Estimates from a network trained on simulations (not calculations):

When the (010) surface of RbGa3Te4 (space group P2/m) (from the bulk band edges) is calculated with ML-HSE06, the ionization potential is 4.62 eV. We ran ML-r2SCAN on TbCo4Au (space group F-43m) and found that its bulk modulus is 144 GPa. When the YNi–diamond (001) interface is calculated with ML-r2SCAN, the interface energy is 2.87 J/m². When a-W0.71Si0.22Mg0.07O2.64 is calculated with ML-r2SCAN+rVV10 (remark: a learned potential made the glass), the density is 4.76 g/cm³. When Co0.83Al0.07B0.1 amorphous alloy is calculated with ML-r2SCAN (remark: a learned potential made the glass), the formation energy is 0.03 eV/atom. We ran ML-r2SCAN on NiCu4Au (space group Cmmm) and found that its plasma frequency is 6.11 eV. We ran ML-r2SCAN on Nb2Ir2SnSi (space group Pm) and found that its estimated band gap is 0.73 eV. We ran ML-r2SCAN on Hf3Cu2Ga7 (space group R-3m) and found that its estimated band gap is 0.00 eV.